trigonal Zr$_{6}$O (P$\bar{3}$1m, No. 162) by ML-r2SCAN → elastic stiffness constant C$_{33}$ 202 GPa
monoclinic AuEu$_{2}$Sn$_{4}$Ga$_{2}$ (C2/m, No. 12) by ML-r2SCAN → elastic stiffness constant C$_{33}$ 86 GPa
rhombohedral Mn$_{4}$GaPd$_{4}$Ru$_{3}$Pt$_{4}$ (R$\bar{3}$m, No. 166) by ML-r2SCAN → elastic stiffness constant C$_{33}$ 334 GPa
VPd5 (Cmmm) by ML-r2SCAN → elastic stiffness constant C$_{33}$ 237 GPa
Ag2Y2SnS6 (C2/m) by ML-r2SCAN → elastic stiffness constant C$_{33}$ 56 GPa
Ba2PtAg (Amm2) by ML-r2SCAN → elastic stiffness constant C$_{33}$ 48 GPa
monoclinic V$_{2}$MnO$_{6}$ (P2/c, No. 13) by ML-r2SCAN+U → elastic stiffness constant C$_{33}$ 236 GPa
orthorhombic Y$_{4}$GaSe$_{3}$ (Cmmm, No. 65) by ML-r2SCAN → elastic stiffness constant C$_{33}$ 129 GPa
monoclinic V$_{5}$W$_{2}$Cr$_{5}$ (C2/m, No. 12) by ML-r2SCAN → elastic stiffness constant C$_{33}$ 290 GPa
Tb3NiB7 (Cmcm) by ML-r2SCAN → elastic stiffness constant C$_{33}$ 353 GPa
monoclinic TlGeAsTe$_{3}$ (P2$_{1}$/m, No. 11) by ML-r2SCAN+rVV10 → elastic stiffness constant C$_{33}$ 43 GPa
Ba6InAg3SnPd2 (I4mm) by ML-r2SCAN → elastic stiffness constant C$_{33}$ 43 GPa
orthorhombic Mg$_{2}$Cr$_{2}$Al (Immm, No. 71) by ML-r2SCAN → elastic stiffness constant C$_{33}$ 113 GPa
Ta6NiPt5 (Cmmm) by ML-r2SCAN → elastic stiffness constant C$_{33}$ 440 GPa
monoclinic NaSrScMoO$_{6}$ (Pc, No. 7) by ML-r2SCAN → elastic stiffness constant C$_{33}$ 257 GPa
hexagonal Ta$_{3}$NbCr$_{3}$Ge$_{9}$O$_{32}$ (P$\bar{6}$m2, No. 187) by ML-r2SCAN → elastic stiffness constant C$_{33}$ 289 GPa
trigonal Cr$_{4}$Rh$_{2}$O$_{9}$ (P$\bar{3}$c1, No. 165) by ML-r2SCAN+U → elastic stiffness constant C$_{33}$ 346 GPa
Sc2WO6 (P2/c) by ML-r2SCAN+U → elastic stiffness constant C$_{33}$ 311 GPa
monoclinic Na$_{2}$TiTe$_{3}$ (C2/m, No. 12) by ML-r2SCAN+rVV10 → elastic stiffness constant C$_{33}$ 58 GPa
orthorhombic Rb$_{2}$Pt$_{3}$NpSe$_{6}$ (Fmmm, No. 69) by ML-r2SCAN+rVV10 → elastic stiffness constant C$_{33}$ 49 GPa
monoclinic In$_{4}$Cu$_{3}$Ag$_{2}$Mo$_{2}$Ir$_{6}$ (C2, No. 5) by ML-r2SCAN → elastic stiffness constant C$_{33}$ 259 GPa
CaSnAs4F24 (Pm) by ML-r2SCAN+rVV10 → elastic stiffness constant C$_{33}$ 28 GPa
tetragonal SrCo$_{6}$Si$_{2}$ (P4/mmm, No. 123) by ML-r2SCAN → elastic stiffness constant C$_{33}$ 107 GPa
orthorhombic Ba$_{2}$CuPdN$_{2}$ (Pmmm, No. 47) by ML-r2SCAN → elastic stiffness constant C$_{33}$ 132 GPa
monoclinic GaIrMoO$_{6}$ (Pc, No. 7) by ML-r2SCAN+U → elastic stiffness constant C$_{33}$ 451 GPa
Be6SiTc3Sn3 (Cmmm) by ML-r2SCAN → elastic stiffness constant C$_{33}$ 256 GPa
orthorhombic Ti$_{6}$FeRu$_{5}$ (Immm, No. 71) by ML-r2SCAN → elastic stiffness constant C$_{33}$ 401 GPa
tetragonal MnGa$_{2}$S$_{4}$ (P$\bar{4}$2$_{1}$c, No. 114) by ML-r2SCAN+rVV10 → elastic stiffness constant C$_{33}$ 68 GPa
orthorhombic Tl$_{2}$Sr$_{3}$O$_{6}$ (Pbam, No. 55) by ML-r2SCAN → elastic stiffness constant C$_{33}$ 169 GPa
orthorhombic ScNi$_{2}$GaC (Cmcm, No. 63) by ML-r2SCAN → elastic stiffness constant C$_{33}$ 268 GPa
HfCrAu (P4/nmm) by ML-r2SCAN → elastic stiffness constant C$_{33}$ 207 GPa
C12H12Dy2Cl2O16 (P-1) by ML-r2SCAN+rVV10 → elastic stiffness constant C$_{33}$ 55 GPa